Surrogate-model predictions for possibly hypothetical materials (not simulated directly):

Within ML-DFT (r2SCAN), O solute in hcp Co at 400 K is found to have a free energy of segregation to grain boundaries of -0.91 eV.

amorphous Hf53Al31Co16 oxynitride with 22% N was studied in ML-r²SCAN with HSE06's shift (remark: a learned potential made the glass; this method failed a lab check), where its predicted Tauc gap equals 3.80 eV.

the interface between terbium and aluminum nitride (10-10) was studied in ML-DFT (r2SCAN), where its interface energy equals 0.42 J/m².

the (170) La2AuCu2 surface (Cmcm) was studied in ML-RPBE, where its adsorption energy of OH by RPBE equals -1.80 eV.

hafnium oxide covered by manganese, with 4.5 interfacial O atoms per nm² was studied in ML-DFT (r2SCAN) (remark: a learned potential made the glass; this method failed a lab check), where its effective work function equals 4.41 eV.

the ruthenium aluminide (110)/Ta-terminated tantalum nitride (10−11) (tungsten carbide structure) interface was studied in ML-r²SCAN+rVV10 (remark: this method failed a lab check), where its work of separation equals 4.44 J/m².

Zr6IrIn (Pm-3) was studied in ML-DFT (r2SCAN), where its plasma frequency equals 3.24 eV.

C14F21BrO3 (P2_1) was studied in ML-r²SCAN+rVV10, where its predicted band gap equals 4.20 eV.

CaAg(010) [Cmcm] deposited on hafnium oxide (100) [P4_2/nmc] was studied in ML-r²SCAN+rVV10 with HSE06 band edges (remark: this method failed a lab check), where its electron barrier equals 1.37 eV.

the (0001) Mg2ZnC3O9 surface (P-3m1) was studied in ML-DFT (r2SCAN), where its ionization potential equals 6.57 eV.

thallium indium disulfide (0001) [P6_3/mmc] grown on copper gallium diselenide (101) [I-42d] was studied in ML-r²SCAN+rVV10 with HSE06 band edges, where its valence offset (film less substrate) equals 0.48 eV.

Within ML-DFT (r2SCAN), Mg6Cu2Al (Immm) is found to have a formation energy of -0.02 eV per atom.

Within ML-hybrid DFT (HSE06), a F atom occupying a Se lattice site in ordered MgTe0.5Se0.5 (P4/mmm) (remark: further charges may be stable) is found to have a transition level above valence band (+1/0) of 1.56 eV.

Within ML-DFT (r2SCAN), La2MgNi9 (R3m) is found to have a shear modulus of 51 GPa.

Within ML-hybrid DFT (HSE06), Ba8ZnCu3Te12 (P63/mmc) is found to have a predicted band gap of 0.00 eV.

Within ML-r²SCAN+U, Mg32Zr7WO40 (P2/m) is found to have a formation energy of -2.95 eV per atom.

Within ML-r²SCAN with HSE06's shift, 44TiO2·32HfO2·24ZrO2 glass (remark: a learned potential made the glass; this method failed a lab check) is found to have a predicted Tauc gap of 4.25 eV.

Within ML-r²SCAN+rVV10, K6TiCdP4 (P2_1/m) is found to have a formation energy of -0.65 eV per atom.

AlAs0.125Sb0.875/Al0.5625Ga0.4375As0.625Sb0.375 on GaSb(001) was studied in ML-HSE06+SOC (remark: this method failed a lab check), where its electron barrier from the first layer into the second equals -0.41 eV.

bismuth indate (110) [Pna2_1] grown on strontium metasilicate (11-1) [C2/c] was studied in ML-r²SCAN+rVV10 with HSE06 band edges, where its valence offset (film less substrate) equals 1.69 eV.

Ta4VAuO4 (Cmm2) was studied in ML-DFT (r2SCAN), where its formation energy equals -1.79 eV per atom.

the interface between YZn and 4H-SiC(0001) was studied in ML-r²SCAN with HSE06 band edges (remark: this method failed a lab check), where its electron barrier equals 1.24 eV.

Within ML-DFT (r2SCAN), amorphous Si68Al32 oxynitride with 24% N (remark: a learned potential made the glass) is found to have a predicted gap with tail states of 3.84 eV.

Nb3In2BiMo3O21 (P-1) was studied in ML-r²SCAN+rVV10 (remark: without LO-TO splitting), where its highest zone-center phonon frequency equals 981 cm⁻¹.

Y8Au3As2 (P-6m2) was studied in ML-DFT (r2SCAN), where its formation energy equals -0.94 eV per atom.

CH3N5OZn (Pbcm) was studied in ML-r²SCAN+rVV10, where its predicted band gap equals 4.04 eV.

Within ML-DFT (r2SCAN), the (101) ordered Mg0.5Zn0.25Cd0.25Se surface (I-42m) is found to have a surface energy of 0.58 J/m².

Within ML-DFT (r2SCAN), amorphous As50Ta36La14 oxide (remark: a learned potential made the glass) is found to have a formation energy of -2.56 eV/atom.

the CrO2F2 bilayer was studied in ML-r²SCAN+rVV10 (remark: this method failed a lab check), where its work of separation equals 0.248 J/m².

Within ML-r²SCAN with hybrid band edges, amorphous Hf0.9Ge0.1O1.45N0.36 on GaAs (remark: a learned potential made the glass; this method failed a lab check) is found to have an electron barrier of 1.62 eV.

The (0001) surface of Fr2Pb2Ge2O7 (P-3m1) was studied in ML-DFT (r2SCAN), where its ionization potential equals 4.54 eV.

silica covered by Zr3Pd was studied in ML-DFT (r2SCAN) (remark: a learned potential made the glass; this method failed a lab check), where its effective work function equals 3.71 eV.